Formula	Symmetry	Functional	Volumetric mass density [g/cm³]
C10H12Cl4CoNi2	P-1	ML-r2SCAN+rVV10	2.25